Estimated by a model fitted to DFT

## ScNi2(111)/CuS2(100) stack
ML-r²SCAN+rVV10 results
work of interfacial separation: 4.74 J m⁻²

## TaSi2(10-11)/La2O2Te(101) stack
ML-r²SCAN+rVV10 results
remark: this method failed a lab check: work of separation
work of interfacial separation: 0.92 J m⁻²

## Ce(001)/MgB-terminated MgB2(10−14) stack
ML-r²SCAN+rVV10 results
remark: this method has passed no lab check, and failed one on pairs that react
work of separation (WoS): 2.95 J m⁻²

## monoclinic ZrO2(11-1)/MgH2(101) stack
ML-r²SCAN+rVV10 results
work of interfacial separation: 1.33 J m⁻²

## CuAl2(101)/Co2Si(001) stack
ML-r²SCAN+rVV10 results
work of interfacial separation: 3.75 J m⁻²

## Fm-3m Pt(111) on P4/mbm Mo3B2(100)
ML-r²SCAN+rVV10 results
work of interfacial separation: 4.96 J m⁻²

## MnF2(100)/KMgF3(110) stack
ML-r²SCAN+rVV10 results
work of interfacial separation: 0.95 J m⁻²

## WC(10-10)/Li3PO4(101) stack
ML-r²SCAN+rVV10 results
remark: this method failed a lab check: work of separation
work of interfacial separation: 0.72 J m⁻²

## NiAs(10-10)/ScTaO4(110) stack
ML-r²SCAN+rVV10 results
remark: this method failed a lab check: work of separation
work of interfacial separation: 0.6 J m⁻²

## Pm-3m CsPbCl3(110) on P21/m Bi2In4S9(100)
ML-r²SCAN+rVV10 results
work of interfacial separation: 0.26 J m⁻²

## Cu3Ge(001)/TaGe2(10-10) stack
ML-r²SCAN+rVV10 results
work of interfacial separation: 2.41 J m⁻²

## ThNi2(10-10)/NiAl(110) stack
ML-r²SCAN+rVV10 results
work of interfacial separation: 3.83 J m⁻²

## Fddd TiGe2(111) on Pm-3m SrTiO3(100)
ML-r²SCAN+rVV10 results
remark: this method failed a lab check: work of separation
work of interfacial separation: 0.87 J m⁻²

## Pm-3m LaSn3(110) on P4/mbm V3B2(201)
ML-r²SCAN+rVV10 results
work of interfacial separation: 2.43 J m⁻²

## Pt3Sn(111) on RhSi(110) (FeSi structure)
ML-r²SCAN+rVV10 results
remark: this method has passed no lab check, and failed one on pairs that react
work of separation (WoS): 2.92 J m⁻²

## K2PdCl6(110)/Sr3SiO(001) stack
ML-r²SCAN+rVV10 results
work of interfacial separation: 2.01 J m⁻²